These calculated values have been blurred a little, so none is exact

| crystal | case | method | E_b for Fermi level in the middle of the gap (positive if bound) [eV] |
|---|---|---|---|
| diamond-cubic Ge | N-vacancy complex (V(Ge)–N(Ge)) | approximate HSE06 | 2.3 |